BaCa2Sb (Cmcm, orthorhombic)
functional: ML-r2SCAN
plasma frequency: 1.19 eV

LaNiTl2 (R3m, rhombohedral)
functional: ML-r2SCAN, from the Fermi surface
average plasma frequency: 3.61 eV

Sr13Zn2 (P-1, triclinic)
functional: ML-r2SCAN
plasma frequency: 1.80 eV

Sc12Sb2Te9Se (Pmn21, orthorhombic)
functional: ML-r2SCAN
plasma frequency: 2.55 eV

CaMgAu6 (Pmm2)
functional: ML-r2SCAN
plasma frequency: 5.87 eV

Sc18Nb4Sn3Te6As2Se3 (P1)
functional: ML-r2SCAN
plasma frequency: 1.57 eV

Lu2Pd3In (P63/mmc, hexagonal)
functional: ML-r2SCAN
plasma frequency: 3.83 eV

CaZrAuIn (P4mm, tetragonal)
functional: ML-r2SCAN
plasma frequency: 3.94 eV

NiAgAl2 (Fm-3m, cubic)
functional: ML-r2SCAN
plasma frequency: 7.19 eV

Zr12AlCu8Rh3 (P4/mmm)
functional: ML-r2SCAN
plasma frequency: 2.99 eV

Ti2CoCu (P3, trigonal)
functional: ML-r2SCAN
plasma frequency: 1.84 eV

Ba4Sr2Mg9Zn4Sn2 (C2/m, monoclinic)
functional: ML-r2SCAN
plasma frequency: 2.38 eV

Mg5In4Pt16Au15 (P4/mmm, tetragonal)
functional: ML-r2SCAN
plasma frequency: 4.71 eV

Cr5O8 (C2/m, monoclinic)
functional: ML-r2SCAN+U
plasma frequency: 0.82 eV

KLa2ZnSi4AgPd (I-4m2, tetragonal)
functional: ML-r2SCAN
plasma frequency: 2.96 eV

Sc3GaO4 (R-3, rhombohedral)
functional: ML-r2SCAN
plasma frequency: 2.42 eV

SrLa2SiN (P4/mmm, tetragonal)
functional: ML-r2SCAN+rVV10
plasma frequency: 3.29 eV

Am2Ta2O7 (Fd-3m, cubic)
functional: ML-r2SCAN
plasma frequency: 0.67 eV

La2PdPt3Sn4 (P-4m2)
functional: ML-r2SCAN
plasma frequency: 4.49 eV

BaTbZn2O5 (P4/nmm, tetragonal)
functional: ML-r2SCAN+U
plasma frequency: 2.38 eV

ZrNi4Ag (F-43m, cubic)
functional: ML-r2SCAN
plasma frequency: 3.42 eV

Ru6Rh5Pd (Pm, monoclinic)
functional: ML-r2SCAN
plasma frequency: 5.52 eV

Ce2Ni5Ga5 (P4/mmm)
functional: ML-r2SCAN
plasma frequency: 3.00 eV

PtAuAl (P-62m, hexagonal)
functional: ML-r2SCAN
plasma frequency: 5.15 eV